InAs$_{0.75}$Sb$_{0.25}$/GaAs$_{0.625}$Sb$_{0.375}$ heterojunction on InAs(110) by ML-HSE06 with spin–orbit coupling (remark: this method failed a lab check) => valence band offset (first layer relative to the second layer) -0.11 eV
Cs$_2$SiTe$_4$ (C2/m, no. 12), (201) face, from the bulk band edges by ML-r²SCAN+rVV10 => valence band maximum below the vacuum level 4.30 eV